Estimates for ideal, clean interfaces

P-3m1 Co2AlSi2(01-11) on C2/m NbTe2(20-1) by ML-estimated r2SCAN+rVV10 -> work per unit area to separate the interface into two free surfaces 0.83 J/m^2
cubic CuI(110) with an InGaAs2(001) [zincblende (100)] overlayer by ML-estimated r2SCAN+rVV10 -> work per unit area to separate the interface into two free surfaces 0.38 J/m^2
Fm-3m Co(110) on Fm-3m Au(100) by ML-estimated r2SCAN+rVV10 -> work per unit area to separate the interface into two free surfaces 3.27 J/m^2
R-3m NaInSe2(10-14) on P4/nmm SrHCl(001) by ML-estimated r2SCAN+rVV10 -> work per unit area to separate the interface into two free surfaces 0.6 J/m^2
Ca2Ge(001) with a TiB2(10-11) overlayer by ML-estimated r2SCAN+rVV10 (remark: this method failed a lab check: work of separation) -> work per unit area to separate the interface into two free surfaces 1.82 J/m^2
Si3Ge(112) [diamond structure (110)] with an YIr2(100) overlayer by ML-estimated r2SCAN+rVV10 (remark: this method failed a lab check: work of separation) -> work per unit area to separate the interface into two free surfaces 3.87 J/m^2
Im-3m W(111) on Fm-3m LaN(100) by ML-estimated r2SCAN+rVV10 (remark: this method failed a lab check: work of separation) -> work per unit area to separate the interface into two free surfaces 2.87 J/m^2
CuZn(110) coating on HfN(110) by ML-estimated r2SCAN+rVV10 (remark: this method has passed no lab check, and failed one on pairs that react) -> reversible work per unit area to separate the interface into two free surfaces 2.76 J/m^2
P63/mmc Ta3AlC2(0001) on P6/mmm SrPd5(0001) by ML-estimated r2SCAN+rVV10 -> work per unit area to separate the interface into two free surfaces 5.26 J/m^2
InSb(110) with a Cr3Si(110) overlayer by ML-estimated r2SCAN+rVV10 (remark: this method failed a lab check: work of separation) -> work per unit area to separate the interface into two free surfaces 3.3 J/m^2
Zn(0001) coating on C54-type TiSi2(010) by ML-estimated r2SCAN+rVV10 (remark: this method has passed no lab check, and failed one on pairs that react) -> reversible work per unit area to separate the interface into two free surfaces 2.03 J/m^2
Li2Te(110) with a BaO(100) overlayer by ML-estimated r2SCAN+rVV10 -> work per unit area to separate the interface into two free surfaces 0.49 J/m^2
Mo5Ge3(110) with a FeAl6(001) overlayer by ML-estimated r2SCAN+rVV10 -> work per unit area to separate the interface into two free surfaces 3.32 J/m^2
Co2MnSi(110) with a TiSi2(001) (Fddd) overlayer by ML-estimated r2SCAN+rVV10 -> work per unit area to separate the interface into two free surfaces 3.92 J/m^2
NiSi2(110) with a bcc W(110) overlayer by ML-estimated r2SCAN+rVV10 -> work per unit area to separate the interface into two free surfaces 4.38 J/m^2
MgO2H2(0001) with a CuS(0001) overlayer by ML-estimated r2SCAN+rVV10 (remark: this method failed a lab check: work of separation) -> work per unit area to separate the interface into two free surfaces 0.38 J/m^2
SiC(110) (F-43m) with a rhombohedral LaAlO3(10-14) overlayer by ML-estimated r2SCAN+rVV10 -> work per unit area to separate the interface into two free surfaces 3.27 J/m^2
P63/mmc Tc(0001) on Pm-3m ScRh3(100) by ML-estimated r2SCAN+rVV10 -> work per unit area to separate the interface into two free surfaces 4.94 J/m^2
MgF2(110) with a cubic GeTe(110) overlayer by ML-estimated r2SCAN+rVV10 -> work per unit area to separate the interface into two free surfaces 0.27 J/m^2
Cmc21 Al4CO4(010) on I41/amd TaBO4(110) by ML-estimated r2SCAN+rVV10 -> work per unit area to separate the interface into two free surfaces 2.12 J/m^2
C2/m Sb2AsS2(20-1) on Pm-3m RbAu(110) by ML-estimated r2SCAN+rVV10 -> work per unit area to separate the interface into two free surfaces 0.7 J/m^2
MgS(100) with a cubic La(100) overlayer by ML-estimated r2SCAN+rVV10 (remark: this method failed a lab check: work of separation) -> work per unit area to separate the interface into two free surfaces 1.17 J/m^2
ZrGe(110) with a LuMg(100) overlayer by ML-estimated r2SCAN+rVV10 -> work per unit area to separate the interface into two free surfaces 2.68 J/m^2
Pt3Te4(0001) with a Ti3Se4(10-10) overlayer by ML-estimated r2SCAN+rVV10 -> work per unit area to separate the interface into two free surfaces 1.01 J/m^2